crystal; symmetry; case; method; remark; ionization potential (IP) [eV]
La₂CeYTi₂O₁₀ (011); Pm; from the bulk band edges; ML-r2SCAN+U; -; 3.1
Cs₃Co₂NbN₄ (12̄1); P1̄; from the bulk band edges; ML-r2SCAN; -; 2.0
LaP₇ (001); P2₁/c; from the bulk band edges; ML-HSE06; -; 5.5
Au2(O2)F6; C2221; (011) surface, from the bulk band edges; ML-r2SCAN; -; 8.5
PI3; P4/nmm; (001) surface, from the bulk band edges; ML-HSE06; -; 6.1
AlCrUO6; P-31c; (10-10) surface, from the bulk band edges; ML-r2SCAN; -; 6.0
InS2; P21/c; (100) surface, from the bulk band edges; ML-r2SCAN+rVV10; -; 6.1
PdTeO₄ (110); C2/c; from the bulk band edges; ML-HSE06; -; 7.6
boron monoarsenide (010); Fmm2; from the bulk band edges; ML-HSE06; -; 5.1
SrCuAs₂O₇ (100); P2₁/c; from the bulk band edges; ML-r2SCAN; -; 6.2
Ba₂NbN₃ (010); Cmce; from the bulk band edges; ML-HSE06; -; 2.6
ZrSnGe2Se6; P312; (2-1-12) surface, from the bulk band edges; ML-r2SCAN; -; 5.3
Ag₂GeSeS₂ (100); Cmc2₁; from the bulk band edges; ML-HSE06; -; 6.0
C₆H₁₀Cu₂N₂₀ (110); P2₁/c; from the bulk band edges; ML-r2SCAN+rVV10; -; 5.8
Mg5Zn4O9; Cmc21; (110) surface, from the bulk band edges; ML-HSE06; -; 6.9
Hf₂O₃S (001); Pcca; from the bulk band edges; ML-r2SCAN+rVV10; -; 7.2
BaMgFeF7; P21/c; (011) surface, from the bulk band edges; ML-r2SCAN+rVV10; -; 8.4
Ca2YTa3Ti2O15; P-1; (001) surface, from the bulk band edges; ML-HSE06; -; 7.5
CdGeN2; I-42d; (101) surface, from the bulk band edges; ML-r2SCAN+rVV10; -; 5.1
Rb₂KPuF₆ (101̄); P2₁/c; from the bulk band edges; ML-r2SCAN; -; 3.2
ordered Mg₀.₅Hg₀.₂₅Zn₀.₂₅S (102); I4̄2m; from the bulk band edges; ML-HSE06; -; 6.9
CaSnO3; Cmcm; (100) surface, from the bulk band edges; ML-HSE06; -; 6.9
LiAgAt₂ (110); P4̄2₁m; from the bulk band edges; ML-r2SCAN; -; 5.7
PdHoF₆ (101̄); P1̄; from the bulk band edges; ML-HSE06; 4f levels left out; 9.4